compound; functional; remark; interface separation energy [J m⁻²]
LaGaO3 (010) (orthorhombic perovskite structure) covered by NiAl (110); ML-r²SCAN+rVV10; this method failed a lab check; 2.23
W2B (101) (CuAl2 structure) covered by Os (0001); ML-r²SCAN+rVV10; this method failed a lab check; 5.65
Sr2TiO4 (001) (K2NiF4 structure) covered by Sr (111); ML-r²SCAN+rVV10; this method failed a lab check; 0.95
Mg(0001) on MoB(110) (α-MoB structure); ML-r²SCAN+rVV10; this method failed a lab check; 2.36